Pd6CuSb (No. 123) by ML-DFT-r2SCAN → K_0 171 GPa